Within ML-DFT-r2SCAN, Lu5Ru4 [I4/m] is found to have an abs(P(EF)) of 2.6 %.

Within ML-DFT-r2SCAN, LaYAu2 [P4/mmm] is found to have an elastic stiffness constant C11 of 113 GPa.